ML-DFT (r2SCAN) gives Na2Cr2GeTe6 in C2/m a mean electron effective mass of 1.12 electron masses.
ML-r2SCAN+rVV10 gives Y2TeS2 in P-3m1, no. 164 a mean electron effective mass of 0.60 electron masses.
ML-DFT (r2SCAN) predicts that AgGaGeO4 in I-4, no. 82 has a mean electron effective mass of 0.35 electron masses.
ML-DFT (r2SCAN) gives BiSnF7 in P2_1/c, no. 14 a mean electron effective mass of 0.92 electron masses.
ML-r2SCAN+rVV10 predicts that SnAuF5 in C2/c, no. 15 has a mean electron effective mass of 0.72 electron masses.
ML-DFT (r2SCAN) predicts that Ba5Mg10Ta4Nb6O40 in P-1 has a mean electron effective mass of 2.46 electron masses.
ML-r2SCAN+rVV10 predicts that Rb3Au3As2 in R-3m, no. 166 has a mean electron effective mass of 0.31 electron masses.
ML-r2SCAN+rVV10 predicts that B34H32AlN6O6 in P-1, no. 2 has a mean electron effective mass of 9.5 electron masses.